According to ML-r²SCAN with hybrid band edges, a-Hf₀.₉Nd₀.₁O₁.₉₅/GaN (remark: a learned potential made the glass; this method failed a lab check; 4f levels left out) has a conduction band offset (Hf₀.₉Nd₀.₁O₁.₉₅ relative to GaN) of 1.86 eV.
At the ML-r²SCAN with hybrid band edges level, amorphous Ho0.6P0.4O1.9 on monolayer WSe2 (remark: a learned potential made the glass; this method failed a lab check; 4f levels left out) shows a conduction band offset (Ho₀.₆P₀.₄O₁.₉ relative to WSe₂) of 2.54 eV.